* monoclinic P2 Pt5(010) surface (space group C2/c): ML-RPBE adsorption energy of OH by RPBE -0.14 eV
* In0.5Al0.3125Ga0.1875As/In0.25Al0.75As0.1875Sb0.8125 on GaSb(001): ML-HSE06 + SOC (remark: this method failed a lab check) electron barrier from the first layer into the second 1.01 eV
* hexagonal WSe2(0001) on bcc Mo(100), lattice match 3: ML-r²SCAN+rVV10 (remark: this method failed a lab check) work of separation 1.47 J/m²
* trigonal Hf5 Te8 (space group P-3m1): ML-r²SCAN, quasi-harmonic to first order mean linear thermal expansion at 300 K by r2SCAN 13.2 10⁻⁶/K
* amorphous Fe55Si45 oxide: ML-r²SCAN+rVV10 (remark: a learned potential made the glass) Young's modulus 69 GPa
* monoclinic Cd4 Cl12 Cs1 K3(010) surface (space group Pm): ML-r²SCAN+rVV10 surface energy 0.36 J/m²
* body-centered cubic Mo, dilute Rh dopant: ML-r2SCAN meta-GGA heat of solution from its element 0.60 eV
* monoclinic Bi1 Ge1 La4 Te2 (space group P2/m): ML-r²SCAN+rVV10 plasma frequency 3.04 eV
* rhombohedral Mn4 Nb45 V15 (space group R-3): ML-r2SCAN meta-GGA predicted band gap 0.00 eV
* glassy Zn0.41In0.21Ge0.21Ga0.17O1.4: ML-r²SCAN+rVV10 (remark: a learned potential made the glass) density 5.55 g/cm³
* hexagonal Ru3 Si1 Ta2 (space group P6_3/mmc): ML-r2SCAN meta-GGA plasma frequency 3.47 eV
* glassy Si0.56La0.31P0.13O1.91: ML-r²SCAN with HSE06's shift (remark: a learned potential made the glass; this method failed a lab check) predicted Tauc gap 6.65 eV
* hexagonal Cs1 Ta1 Te2 (space group P-6m2): ML-r²SCAN+rVV10 predicted band gap 0.36 eV
* orthorhombic B7 Fe1 Sc3(100) surface (space group Cmcm): ML-r2SCAN meta-GGA work function 4.10 eV
* orthorhombic Hf1 Li15 Mg4 Na3 Te15 (space group Pmm2): ML-HSE06 hybrid DFT predicted band gap 1.97 eV
* hexagonal Pd (space group P6_3/mmc), dilute Sn dopant: ML-r2SCAN meta-GGA heat of solution from its element -1.95 eV